Surrogate-model predictions

According to ML-predicted HSE06, Li on the Hf site paired with a Sn_Hf substitution in polar orthorhombic HfO2 has a fixed-charge binding energy (q = -1) of 0.38 eV. According to surrogate HSE06, a complex of lithium in place of one zirconium atom and a C_i interstitial in Hf0.5Zr0.5O2 in hafnia's polar orthorhombic form, with Hf and Zr in alternate (001) planes has a binding energy in the neutral charge state of 7.61 eV. According to ML-predicted HSE06, a complex of one Zr atom in place of a host Ga atom and the Ta-on-Ga substitution at nearest-neighbour separation in β-Ga2O3 (C2/m) has a E_B (neutral) of 0.18 eV. At the ML-predicted HSE06 level, an In_C substitution next to Te at a C site in 4H-SiC (P63mc) shows a binding energy of the pair in charge state +3 of -0.19 eV. At the ML-estimated HSE06 level, the Mg_Al-C_i pair in α-Al2O3 shows a binding energy (positive if they attract) (Mg_Al(-1) + C_i(-1) → Mg_Al–C_i(-2)) of -0.14 eV.